Surrogate-model predictions

I4/mmm Rb$_2$HgO$_2$(001) on a P4$_2$/mnm titanium dioxide (100) substrate; estimated r2SCAN+rVV10; work per unit area to separate the interface into two free surfaces: 0.3 J m⁻²
P4/mmm MnPt(001) on R-3m CaCN2(01-12); estimated r2SCAN+rVV10 (remark: this method failed a lab check: work of separation); work per unit area to separate the interface into two free surfaces: 0.7 J m⁻²
P6/mmm LaCu$_2$(0001) on a P6$_3$/mmc lithium arsenide (10-10) substrate; estimated r2SCAN+rVV10 (remark: this method failed a lab check: work of separation); work per unit area to separate the interface into two free surfaces: 1.3 J m⁻²
Fm-3m thorium(111) on a Fm-3m neodymium nitride (100) substrate; estimated r2SCAN+rVV10 (remark: this method failed a lab check: work of separation); work per unit area to separate the interface into two free surfaces: 1.8 J m⁻²